# Output of a DFT surrogate (not calculations)

Compound	Functional	Remark	Hole barrier from the first layer into the second [eV]
CdS$_{1-x}$Se$_{x}$ (x = 0.1875)/InAs heterojunction, pseudomorphic on GaSb(001)	ML-HSE06+SOC	this method failed a lab check	-1.1